Machine-learning estimates, not calculations

{"formula": "P21/c PrCuS2(001) with a P21/m Ir4Si5(10-1) overlayer", "xc": "ML-r2SCAN+rVV10", "remark": "this method failed a lab check: work of separation", "work of separation W_sep [J m⁻²]": 1.4}
{"formula": "P-3m1 La2O3(0001) with a R-3m Y2C(0001) overlayer", "xc": "ML-r2SCAN+rVV10", "remark": "this method failed a lab check: work of separation", "work of separation W_sep [J m⁻²]": 1.3}
{"formula": "Fd-3m Mg2GeO4(110) with a Pnma SrNbO3(100) overlayer", "xc": "ML-r2SCAN+rVV10", "remark": "this method failed a lab check: work of separation", "work of separation W_sep [J m⁻²]": 3.1}
{"formula": "Im-3m Fe(110) with a R32 Ni3S2(01-12) overlayer", "xc": "ML-r2SCAN+rVV10", "work of separation W_sep [J m⁻²]": 3.3}
{"formula": "P63/mmc Ti(0001) on Cmcm CaTi2O4(010)", "xc": "ML-r2SCAN+rVV10", "work of separation W_sep [J m⁻²]": 4.1}
{"formula": "P4/nmm WO3(001) with a Cmc21 K2S3(010) overlayer", "xc": "ML-r2SCAN+rVV10", "work of separation W_sep [J m⁻²]": 0.6}
{"formula": "Pnma SrNbO3(010) with a Fm-3m Pt(100) overlayer", "xc": "ML-r2SCAN+rVV10", "work of separation W_sep [J m⁻²]": 3.2}
{"formula": "P-4m2 InGaP2(112) [zincblende (110)] with a Pm-3m KMgF3(110) overlayer", "xc": "ML-r2SCAN+rVV10", "work of separation W_sep [J m⁻²]": 0.8}
{"formula": "P6/mmm TaB2(0001) with an Im-3m Mo(111) overlayer", "xc": "ML-r2SCAN+rVV10", "work of separation W_sep [J m⁻²]": 4.6}
{"formula": "Bi(0001) on top of diamond-type C(110)", "xc": "ML-r2SCAN+rVV10", "remark": "this method failed its lab check", "work of separation W_sep [J m⁻²]": 2}
{"formula": "Im-3m Li(110) with a Cmcm HfSi2(010) overlayer", "xc": "ML-r2SCAN+rVV10", "work of separation W_sep [J m⁻²]": 2.4}
{"formula": "Pnma BaH2(001) with a P63/mmc Ti3SiC2(0001) overlayer", "xc": "ML-r2SCAN+rVV10", "remark": "this method failed a lab check: work of separation", "work of separation W_sep [J m⁻²]": 1.8}